# Properties predicted by machine learning for real and hypothetical materials (not first-principles results)

Calculations on As8Ge2SiSr4Ti in P2 with ML-r2SCAN meta-GGA yield a ΔEf of -0.82 eV per atom.